Machine-learning estimates (not first-principles results).

When BaAu4As3 (P4/mmm) is calculated with ML-r2SCAN meta-GGA, the maximum plasma frequency is 4.49 eV.
When Sr2PtAu (Amm2) is calculated with ML-r2SCAN meta-GGA, the maximum plasma frequency is 4.74 eV.
We ran ML-r2SCAN meta-GGA on Sr9LaZn3In5Bi2 (P-4m2) and found that its maximum plasma frequency is 2.16 eV.
We ran ML-r2SCAN meta-GGA on Pd4SnSb (P1) and found that its maximum plasma frequency is 4.33 eV.
We ran ML-r2SCAN meta-GGA on Ba9Dy3O2 (P-3m1) and found that its maximum plasma frequency is 1.67 eV.
When YMgGa (P-62m) is calculated with ML-r2SCAN meta-GGA, the maximum plasma frequency is 2.23 eV.
We ran ML-r2SCAN meta-GGA on CaTiAl8Ni2Mo3 (R3m) and found that its maximum plasma frequency is 2.83 eV.
We ran ML-r2SCAN meta-GGA on W4Pt2Pb5 (P2/m) and found that its maximum plasma frequency is 4.61 eV.
When Cu6Sn3Te6Se10 (Pmma) is calculated with ML-r²SCAN+rVV10, the maximum plasma frequency is 2.46 eV.
When Pd8In2Sn (C2/m) is calculated with ML-r2SCAN meta-GGA, the maximum plasma frequency is 5.89 eV.
When YPt2GaSi (P4mm) is calculated with ML-r2SCAN meta-GGA, the maximum plasma frequency is 5.87 eV.
When ZnVP2 (P-6m2) is calculated with ML-r2SCAN meta-GGA, the maximum plasma frequency is 3.05 eV.
When Y5Ni (C2/m) is calculated with ML-r2SCAN meta-GGA, the maximum plasma frequency is 2.71 eV.
We ran ML-r²SCAN+rVV10 on Tl3NpSn2S6 (C2/m) and found that its maximum plasma frequency is 1.55 eV.
When Ni3Ir2Pt2 (C2/m) is calculated with ML-r2SCAN meta-GGA, the maximum plasma frequency is 4.75 eV.
When Hf4Zr4Ga3 (Immm) is calculated with ML-r2SCAN meta-GGA, the maximum plasma frequency is 3.83 eV.